Surrogate-model predictions (not first-principles results):

With ML-r2SCAN+rVV10 with HSE06 band edges, we obtain for a film of CuAu(101) on rutile-type GeO2(101) an n-SBH of 0.6 eV.
With ML-r2SCAN+rVV10, we obtain for Fr1 In1 Sn1 Te4 (P1, triclinic) a B_0 of 14 GPa.
Calculations on Zn at the In position (Zn_In) in In3 O4 P1 (P6_3, hexagonal) (in the growth that favours it most) with ML-r2SCAN with HSE06 band edges (remark: further charges may be stable) yield a formation energy with the Fermi level at midgap of 1.2 eV.
With ML-r2SCAN meta-GGA, we obtain for a Ba3 O9 Sc4(10-17) slab (R-3m, rhombohedral) a γ_surf of 1.1 J/m^2.
With ML-HSE06 + SOC, we obtain for an InAs1−xPx (x = 0.5625)/Hg0.5Cd0.5S0.625Se0.375 heterostructure on a (001) AlP0.4375Sb0.5625 substrate (remark: this method failed a lab check) a conduction band step from InAs0.4375P0.5625 to Hg0.5Cd0.5S0.625Se0.375 of -0.6 eV.
Calculations on 1L-α-In2Se3 (tetrahedral In down) contacted by TiC(100) with ML-r2SCAN+rVV10 with HSE06 band edges (remark: this method failed a lab check) yield an n-SBH of 0.6 eV.
Calculations on Si at the Li position (Si_Li) in Al1 Li1 Sb2 Sr1 (P2/m, monoclinic) with ML-DD-RSH-CAM (remark: further charges may be stable) yield an ε(+1/0) − E_v of 0.8 eV.
With ML-r2SCAN+rVV10, we obtain for amorphous Hf14Ge62Te24 (at.%) (remark: a learned potential made the glass) a volumetric mass density of 6.5 g/cm^3.
With ML-r2SCAN meta-GGA, we obtain for K1 O12 P3 Sn4 (R3c, rhombohedral) (remark: without LO-TO splitting) a highest Γ-point phonon frequency of 1156 cm-1.
Calculations on TaV2GeBiSb (Cm) with ML-r2SCAN meta-GGA yield a shear modulus of elasticity of 56 GPa.
Calculations on the (010) surface of Ba3Mn2RuO9 (Cm) with ML-r2SCAN+U yield an ionization energy of 4.2 eV.
Calculations on Sr vacancy (V_Sr) diffusion in O1 Sr1 Te1 Zn1 (R3m, rhombohedral) (ion charge: 2, path: the easiest) with ML-r2SCAN on a learned potential's paths yield a diffusion barrier of 1.3 eV.
Calculations on amorphous Ga23Si11Sb15Te28Se23 (at.%) with ML-HSE06 hybrid DFT (remark: a learned potential made the glass) yield an estimated electronic gap not counting tail states of 1.8 eV.
Calculations on a film of Pb(111) on BeO(11−20) with ML-r2SCAN+rVV10 with HSE06 band edges yield an n-SBH of 4.6 eV.
Calculations on amorphous Ge25S38Te32Se5 with ML-r2SCAN+rVV10 (remark: a learned potential made the glass) yield an energy of formation of -0.1 eV atom⁻¹.
Calculations on Ca4 S3 Se2 Sn1 (P1, triclinic) with ML-HSE06 hybrid DFT yield an estimated band gap of 1.7 eV.